Surrogate-model predictions for materials that may not exist (not first-principles results).

[ML-r²SCAN] hexagonal Si5SrY3 (P-6): ħω_p (intraband, unscreened) = 2.5 eV